{"formula": "Pb2AlMoO6", "sg": "R3", "xc": "ML-r²SCAN+U", "Curie Weiss temperature [K]": 8}
{"formula": "Zn₄Mg₄Ca₃", "sg": "Immm, No. 71", "xc": "ML-DFT (r2SCAN)", "elastic constant (C11) [GPa]": 48}
{"formula": "Cu₂Ti₃", "sg": "I4/mmm, No. 139", "xc": "ML-DFT (r2SCAN)", "elastic constant (C12) [GPa]": 96}
{"formula": "BiCa₂Hf₂SbN", "sg": "I4mm, No. 107", "xc": "ML-r²SCAN+rVV10", "least unscreened plasma energy over polarisations [eV]": 1.36}
{"formula": "RhNi₆Co", "sg": "I4/mmm, No. 139", "xc": "ML-DFT (r2SCAN)", "daylight through a 10 nm film [%]": 17.2}
{"formula": "Ni3GeO5", "sg": "P21/c", "xc": "ML-r²SCAN+U+rVV10", "largest atomic moment [μB]": 1.66}
{"formula": "Sr2LaFe2GaO7", "sg": "Cc", "xc": "ML-r²SCAN+U", "largest spin moment within a sphere [μB]": 3.33}
{"formula": "Ta₅KO₁₃", "sg": "Pbcm, No. 57", "case": "at a temperature of 300 K", "xc": "ML-DFT (r2SCAN)", "frequency below which heat is carried (90%) [cm-1]": 337}
{"formula": "TiMg₄N₄", "sg": "Cmcm, No. 63", "xc": "ML-r²SCAN+rVV10 shifted to the HSE06 gap", "birefringence at long wavelengths": 0.105}
{"formula": "PtRhBaGe₂", "sg": "I4̄m2, No. 119", "xc": "ML-DFT (r2SCAN)", "hydrostatic bulk modulus [GPa]": 63}
{"formula": "Na₂S₂O₇", "sg": "P1̄, No. 2", "xc": "ML-DFT (r2SCAN)", "strongest infrared line's intensity [km/mol]": 977}
{"formula": "Mn2CrNbO6", "sg": "C2", "xc": "ML-r²SCAN+U", "hole mass (along c) [m_e]": 5.0}
{"formula": "CsTaGeSe5", "sg": "P-1", "xc": "ML-r²SCAN+rVV10 shifted to the HSE06 gap", "onset of direct absorption at 10 per μm [eV]": 1.66}
{"formula": "Ir₂Mg₄Se₃", "sg": "P3m1, No. 156", "xc": "ML-DFT (r2SCAN)", "unscreened plasma energy of free electrons [eV]": 2.90}
{"formula": "MnMgBi₂O₆", "sg": "R3, No. 146", "xc": "ML-r²SCAN+U", "highest longitudinal phonon frequency at gamma [cm-1]": 676}
{"formula": "Sn₂Sr₂Ca", "sg": "C2/m, No. 12", "xc": "ML-DFT (r2SCAN)", "resistivity times mean free path [×10⁻¹⁶ Ω m²]": 217}